Learned estimates of DFT results (not simulated directly)

compound & theory & remark & result \\
\hline
Na$_{2}$HgO$_{2}$(001) [I4/mmm] grown on DyCl$_{3}$(001) [Cmcm], fit 2 & ML-r2SCAN+rVV10 with HSE06 band edges & 4f levels left out & VBO (Na$_{2}$HgO$_{2}$ relative to DyCl$_{3}$) 3.74 eV \\
GaN(110) [F$\bar{4}$3m] grown on MoS$_{2}$(0001) [R3m] & ML-r2SCAN+rVV10 with HSE06 band edges & - & VBO (GaN relative to MoS$_{2}$) -0.78 eV \\
Cu$_{2}$O(110) [Pn$\bar{3}$m] grown on C(100) [Fd$\bar{3}$m] & ML-r2SCAN+rVV10 with HSE06 band edges & - & VBO (Cu$_{2}$O relative to C) 0.37 eV \\
ZnCr$_{2}$O$_{4}$(100) [Fd$\bar{3}$m] grown on ZnTiO$_{3}$(10$\bar{1}$4) [R$\bar{3}$], fit 2 & ML-r2SCAN+rVV10 with HSE06 band edges & - & VBO (ZnCr$_{2}$O$_{4}$ relative to ZnTiO$_{3}$) 1.05 eV \\
SrTiO$_{3}$(100) [Pm$\bar{3}$m] grown on Bi$_{2}$Se$_{3}$O$_{10}$(100) [C2/c] & ML-r2SCAN+rVV10 with HSE06 band edges & - & VBO (SrTiO$_{3}$ relative to Bi$_{2}$Se$_{3}$O$_{10}$) 1.04 eV \\
La$_{2}$O$_{3}$(0001) [P$\bar{3}$m1] grown on CdS(0001)A [P6$_{3}$mc] & ML-r2SCAN+rVV10 with HSE06 band edges & - & VBO (La$_{2}$O$_{3}$ relative to CdS) -0.90 eV \\
C(110) [Fd$\bar{3}$m] grown on PbI$_{2}$(0001) [P6$_{3}$mc] [4H polytype] & ML-r2SCAN+rVV10 with HSE06 band edges & - & VBO (C relative to PbI$_{2}$) -0.26 eV \\
ThO$_{2}$(111) [Fm$\bar{3}$m] grown on ZnTe(100) [F$\bar{4}$3m] & ML-r2SCAN+rVV10 with HSE06 band edges & - & VBO (ThO$_{2}$ relative to ZnTe) -2.97 eV \\
I-42d AgAlS2(110) on F-43m InP(100) & ML-r2SCAN+rVV10 with HSE06 band edges & - & VBO (AgAlS$_{2}$ relative to InP) -0.84 eV \\
Cmcm CaSO4(100) on P3221 CaIr2P2(10-10) & ML-r2SCAN+rVV10 with HSE06 band edges & - & VBO (CaSO$_{4}$ relative to CaIr$_{2}$P$_{2}$) -4.87 eV \\
F-43m CdSe(100) on P-3m1 La2O2Se(0001) & ML-r2SCAN+rVV10 with HSE06 band edges & - & VBO (CdSe relative to La$_{2}$O$_{2}$Se) -0.15 eV \\
TiO$_{2}$(112) [I4$_{1}$/amd] grown on GeC$_{2}$N$_{4}$(111) [Pn$\bar{3}$m] & ML-r2SCAN+rVV10 with HSE06 band edges & - & VBO (TiO$_{2}$ relative to GeC$_{2}$N$_{4}$) -1.08 eV \\
MoSe$_{2}$(0001) [P6$_{3}$/mmc] grown on CaSb$_{2}$O$_{6}$(10$\bar{1}$1) [P$\bar{3}$1m] & ML-r2SCAN+rVV10 with HSE06 band edges & - & VBO (MoSe$_{2}$ relative to CaSb$_{2}$O$_{6}$) 3.18 eV \\
Cmce P(010) on C2/m As2Te3(100) & ML-r2SCAN+rVV10 with HSE06 band edges & - & VBO (P relative to As$_{2}$Te$_{3}$) 0.38 eV \\
Ge$_{2}$Sb$_{2}$Te$_{5}$(0001) [P$\bar{3}$m1] grown on CuGaS$_{2}$(101) [I$\bar{4}$2d] & ML-r2SCAN+rVV10 with HSE06 band edges & - & VBO (Ge$_{2}$Sb$_{2}$Te$_{5}$ relative to CuGaS$_{2}$) 0.66 eV \\
P-4m2 AlGaAs2(001) [zincblende (100)] on Pa-3 MgSe2(100) & ML-r2SCAN+rVV10 with HSE06 band edges & - & VBO (AlGaAs$_{2}$ relative to MgSe$_{2}$) 0.65 eV \\
YCuS$_{2}$(100) [Pnma] grown on PrOI(001) [P4/nmm] & ML-r2SCAN+rVV10 with HSE06 band edges & 4f levels left out & VBO (YCuS$_{2}$ relative to PrOI) 0.88 eV \\
SnO$_{2}$(100) [P4$_{2}$/mnm] grown on InSe(0001) [R3m] & ML-r2SCAN+rVV10 with HSE06 band edges & - & VBO (SnO$_{2}$ relative to InSe) -2.99 eV \\
NaScO$_{2}$(0001) [R$\bar{3}$m] grown on Gd$_{3}$NbO$_{7}$(111) [Cmcm] & ML-r2SCAN+rVV10 with HSE06 band edges & 4f levels left out & VBO (NaScO$_{2}$ relative to Gd$_{3}$NbO$_{7}$) -0.15 eV \\
CdSiAs$_{2}$(101) [I$\bar{4}$2d] grown on InGaO$_{3}$(11$\bar{2}$0) [P6$_{3}$/mmc] & ML-r2SCAN+rVV10 with HSE06 band edges & - & VBO (CdSiAs$_{2}$ relative to InGaO$_{3}$) 2.42 eV \\
Pm-3m ScF3(110) on I-42m Zr3GeO8(101) & ML-r2SCAN+rVV10 with HSE06 band edges & - & VBO (ScF$_{3}$ relative to Zr$_{3}$GeO$_{8}$) -2.61 eV \\
SrAgP(0001) [P6$_{3}$/mmc] grown on In$_{2}$Si$_{2}$O$_{7}$(110) [C2/m] & ML-r2SCAN+rVV10 with HSE06 band edges & - & VBO (SrAgP relative to In$_{2}$Si$_{2}$O$_{7}$) 4.42 eV \\
ThOSe(001) [P4/nmm] grown on MoSe$_{2}$(0001) [P6$_{3}$/mmc] & ML-r2SCAN+rVV10 with HSE06 band edges & - & VBO (ThOSe relative to MoSe$_{2}$) -0.91 eV \\
Bi$_{2}$Te$_{3}$(0001) [R$\bar{3}$m] grown on Si$_{3}$Ge(112) [P$\bar{4}$m2] [diamond structure (110)] & ML-r2SCAN+rVV10 with HSE06 band edges & - & VBO (Bi$_{2}$Te$_{3}$ relative to Si$_{3}$Ge) -0.33 eV \\
Bi$_{4}$Si$_{3}$O$_{12}$(100) [I$\bar{4}$3d] grown on KLaS$_{2}$(0001) [R$\bar{3}$m] & ML-r2SCAN+rVV10 with HSE06 band edges & - & VBO (Bi$_{4}$Si$_{3}$O$_{12}$ relative to KLaS$_{2}$) -2.01 eV \\
CdS(111)A [F$\bar{4}$3m] grown on Ta$_{3}$N$_{5}$(001) [Cmcm] & ML-r2SCAN+rVV10 with HSE06 band edges & - & VBO (CdS relative to Ta$_{3}$N$_{5}$) -0.42 eV \\
MoS$_{2}$(0001) [P6$_{3}$/mmc] grown on SrZn$_{2}$P$_{2}$(10$\bar{1}$1) [P$\bar{3}$m1] & ML-r2SCAN+rVV10 with HSE06 band edges & - & VBO (MoS$_{2}$ relative to SrZn$_{2}$P$_{2}$) -1.07 eV \\
LaSeF(0001) [P6$_{3}$/mmc] grown on BaSnO$_{3}$(110) [Pm$\bar{3}$m] & ML-r2SCAN+rVV10 with HSE06 band edges & - & VBO (LaSeF relative to BaSnO$_{3}$) 1.97 eV \\
InGaZnO$_{4}$(11$\bar{2}$0) [R3m] grown on TbN(100) [Fm$\bar{3}$m] & ML-r2SCAN+rVV10 with HSE06 band edges & 4f levels left out & VBO (InGaZnO$_{4}$ relative to TbN) -2.12 eV \\
ZrO$_{2}$(100) [P4$_{2}$/nmc] grown on K$_{2}$HgO$_{2}$(001) [I4/mmm] & ML-r2SCAN+rVV10 with HSE06 band edges & - & VBO (ZrO$_{2}$ relative to K$_{2}$HgO$_{2}$) -0.25 eV \\
F-43m ZnSe(110) on P3221 GeO2(10-10) & ML-r2SCAN+rVV10 with HSE06 band edges & - & VBO (ZnSe relative to GeO$_{2}$) 2.52 eV \\
MgSe(100) [Fm$\bar{3}$m] grown on Li$_{2}$PdO$_{2}$(001) [Immm] & ML-r2SCAN+rVV10 with HSE06 band edges & - & VBO (MgSe relative to Li$_{2}$PdO$_{2}$) 0.92 eV \\